Estimates, from a fitted model

For each compound: ML-estimated band gap E_g [eV]; ML-estimated Debye θ [kelvins]; ML-estimated volume modulus [GPa]
Zn2GeS3.6Se0.4 is 2.93, 309, 53
Mn0.2Zn0.8Cu1.95Si0.64Ge0.37Se4 is 1.77, 258, 69
GaBiTeS6 is 1.49, 209, 32.0
K0.85Cs0.15GdS2 is 3.76, 266, 44.0
Sn1.01In0.01Ga0.01S0.4Te0.6 (space group Fm-3m) is 0.42, 193, 40.3
Hf1.488Zr0.372CuS4 is 1.20, 270, 87
Cd0.28Ca0.72O is 4.19, 522, 121
MoSe1.9Te0.1 is 1.45, 255, 47.5